Estimates, from a fitted model

Columns: ML-estimated work function [electron volts]; ML-estimated Young's modulus [GPa]; ML-estimated highest zone-centre phonon frequency [cm⁻¹]
CaAl4 = 3.7 56 371
InCoSe3 = 5.0 58 259
Hf3Ta2Ge5 = 4.4 210 260
NiBi2O4 = 5.2 79 643
K4CaCl6 = 3.8 25 235
TiZn6 = 4.4 130 275
cubic SrZn6Se7 (F-43m, No. 216) = 5.0 66 237
La0.3Ca0.7B6 = 2.6 290 1202
LaB5.06Ge0.8 = 3.5 250 1033
Cr0.6Mn0.4 = 4.2 220 326
AgCrO4 = 6.5 45 916
LaHf6 = 3.5 110 146
SnH5CN2O3 = 5.0 31 3553
Ta2CuBiS6 = 5.2 65 401
CaTe4Al2 = 5.1 41 354
Co2O (Pn-3m) = 4.7 100 483
K3NbS4 = 4.0 21 450
Ba2Hf3Sn10 = 3.5 80 174
Sr3PbF = 2.6 62 191
CuPS2 = 5.2 74 497
Ta2Se9 = 4.7 41 283
tetragonal AgBaFO (P4/nmm, No. 129) = 4.3 64 435
Te2SCl2 = 5.1 24 385
Sr0.92La0.08B6 = 3.0 260 1248